# Predictions of a model fitted to DFT for real and hypothetical materials

SrCaTi$_2$O$_6$ (Cmmm) was studied in ML-r²SCAN, where its hole eff. mass equals 1.79 mₑ. La$_{12}$TlSn$_2$As$_3$ (P312) was studied in ML-r²SCAN, where its plasma frequency equals 1.44 eV. The F vacancy in Na$_5$TlF$_8$ (Immm) was studied in ML-HSE (remark: further charges may be stable), where its transition level ε(+/0) measured from the VBM equals 4.12 eV. Pr4O4(NO4)Cl (Pmn21) was studied in ML-r²SCAN, where its optical permittivity ε$_{opt}$ equals 3.75. Ti$_2$ZnC MAX phase(10$\bar{1}$0) was studied in ML-r²SCAN, where its energy of oxygen adsorption with the regularized-restored SCAN (r²SCAN) functional equals -2.67 eV. silver-gallium-germanium-selenium glass (17 at.% Ag, 14 at.% Ga, 21 at.% Ge and 48 at.% Se) was studied in ML-r²SCAN+rVV10 (remark: a learned potential made the glass), where its formation energy equals -0.24 eV atom⁻¹. K$_2$Se$_2$ (C2/m) was studied in ML-HSEsol, where its optical permittivity ε$_{opt}$ equals 3.61. a film of P4$_3$2$_1$2 Cu$_2$S (102) on P4$_2$/mnm TiO$_2$ (110) was studied in ML-r²SCAN+rVV10 (remark: this method failed a lab check), where its work of separation W$_{sep}$ equals 0.52 J/m^2. Within ML-r²SCAN+U, TlTi$_2$Ba$_3$O$_8$ (R3m) is found to have a hole eff. mass of 3.12 mₑ. Li$_2$Cu$_4$BeTe$_6$ (I$\bar{4}$) was studied in ML-HSEsol, where its ΔH$_f$ equals -0.34 eV atom⁻¹. In$_3$Si$_2$Ag$_3$ (Imma) was studied in ML-r²SCAN+rVV10, quasi-harmonic to first order, where its r2SCAN-calculated average linear thermal expansivity at room temperature equals 17.6 10⁻⁶/K. Mg$_4$SnSi (P4/mmm) was studied in ML-r²SCAN, where its m$_e$* equals 0.253 mₑ. Within ML-r²SCAN+rVV10, Pmc21 AlGaN2(100) [wurtzite (11-20)] on P42/mnm TiO2(110), fit 4 (remark: this method failed a lab check) is found to have a work of separation W$_{sep}$ of 1.18 J/m^2. Y$_3$InS$_6$ (Cmc2$_1$) was studied in ML-r²SCAN+rVV10, where its direction-averaged coefficient of linear thermal expansion (CLTE) at room temperature equals 9.3 10⁻⁶/K. Within ML-r²SCAN+rVV10 with HSE06 band edges, Pnnm Pd$_2$B (101) deposited on I$\bar{4}$2d CuBSe$_2$ (101) (remark: this method failed a lab check) is found to have a Schottky barrier height for electrons of 1.88 eV. monolayer WSi2N4 on Ca2N was studied in ML-r²SCAN+rVV10, where its unrelaxed separation energy per unit area equals 0.77 J/m^2. CaIrGe$_3$ (I4mm) was studied in ML-PBEsol + spin-orbit coupling, where its electron-phonon resistivity at 300 K equals 32.7 μΩ cm. HfZr$_2$Pt$_4$Sb$_4$ (I$\bar{4}$2m) was studied in ML-r²SCAN, where its average lattice thermal conductivity κ$_L$ at room temperature without isotope scattering (Boltzmann transport equation, r2SCAN) equals 8.6 W m-1 K-1. a Sn (100) coating on KBr (001) (rock salt structure) was studied in ML-r²SCAN+rVV10 with HSE06 band edges, where its Schottky barrier height for electrons equals 2.71 eV. a film of Fm$\bar{3}$m CeO$_2$ (111) on I$\bar{4}$ Hg$_2$GeSe$_4$ (001) was studied in ML-r²SCAN+rVV10 (remark: this method failed a lab check), where its work of separation W$_{sep}$ equals 0.43 J/m^2. SnZr$_3$S$_6$(110) (Ibam) was studied in ML-r²SCAN+rVV10, where its workfunction equals 4.47 eV. Within ML-r²SCAN+rVV10, InGa$_2$N$_3$ (Imm2) (temperature: 300) is found to have an average lattice thermal conductivity κ$_L$ at room temperature without isotope scattering (Boltzmann transport equation, r2SCAN) of 94 W m-1 K-1. Lu$_2$Be$_2$SiO$_7$ (P$\bar{4}$2$_1$m) was studied in ML-r²SCAN+rVV10, where its predicted E$_{gap}$ equals 5.82 eV. Ba$_2$Be$_2$ZrO$_6$ (R$\bar{3}$m) was studied in ML-r²SCAN (remark: without LO-TO splitting), where its highest optical phonon frequency at Γ equals 974 cm^-1.